| Compound | Space group | Case | Functional | Remark | Result |
|---|---|---|---|---|---|
| Ca on amorphous SiO2 | - | - | ML-r2SCAN | a learned potential made the glass; this method failed a lab check | effective work function 3.0 eV |
| Nb | Im-3m | dilute Co solute | ML-r2SCAN | - | enthalpy of solution from the pure element 0.3 eV |
| 1L-h-BN/VSe2 interface | - | - | ML-r2SCAN+rVV10 | - | work of separation without relaxation 0.3 J/m² |
| β-In0.25Al0.75GaO3/β-Al1.5In0.25Ga0.25O3 heterojunction (substrate: β-Al0.75Ga1.25O3(001)) | - | - | an ML model of a dielectric-dependent hybrid+SOC | this method failed a lab check | band offset CBM(second layer) − CBM(first layer) 0.5 eV |
| a-Te0.49Al0.41Hf0.1O1.795 | - | - | ML-r2SCAN+rVV10 | a learned potential made the glass | E 72 GPa |
| Pd5B2 (100)/As2Te3 (001) interface | - | - | ML-r2SCAN+rVV10 with HSE06 band edges | this method failed a lab check | n-type barrier height 0.3 eV |
| tetragonal WTiInN2(100) slab | P4/nmm | - | an ML model of the study of adsorption in HSE06 (starting from r2SCAN's structures) | - | E_ads(O) from HSE06 -1.1 eV |
| NiBi2 on top of β-Ga2O3 (010) | - | - | ML-r2SCAN with HSE06 band edges | this method failed a lab check | n-type barrier height 0.8 eV |
| orthorhombic AlGd3Te3S3 | Pmmn | - | ML-r2SCAN | - | effective mass of holes 0.6 m_e |
| a-Si0.16As0.17Se0.67 | - | - | ML-r2SCAN with HSE06's shift | a learned potential made the glass; this method failed a lab check | estimated Tauc gap 1.9 eV |
| P4/n SrBr2(100) on Pnma Nd2S3(100) | - | - | ML-r2SCAN+rVV10 with HSE06 band edges | 4f levels left out | band offset VBM(film) − VBM(substrate) -1.2 eV |
| triclinic NpHfRbSe4Cl11 | P1 | - | ML-r2SCAN+rVV10 | - | me* 22 m_e |